BaEu₂Ir₂H₁₂Te [C2/m, No. 12]
functional: ML-r2SCAN
bulk modulus K: 43.6 GPa